Estimates, from a fitted model

For each compound: ML-estimated Debye temperature [K]; ML-estimated thermal conductivity [W/(cm K)]
Y6Al0.52Ni2.48 is 231 0.015
Ba3BiAs is 149 0.0077
Ba0.92Ni4Sb3.24Sn8.76 is 259 0.19
Hf3S is 233 0.047
Hg0.72Fe0.28O is 185 0.026
Ba2GaAgTe4 (I-42m, No. 121) is 170 0.0063
La5Sn3Au is 181 0.009
NiAs2Rh2 is 312 0.11
Ho9.09RuAl3.91 (P63/mmc, No. 194) is 238 0.017
LuAsCu4 is 267 0.27
Ta2Si is 388 0.24
Pd0.56Pt0.44Te2 is 206 0.19
Zr0.91Hf0.09 is 259 0.16
Cd3AgGaS5 is 228 0.013
BaIr2As2 is 239 0.12
Co0.83Fe2.17O4 is 525 0.08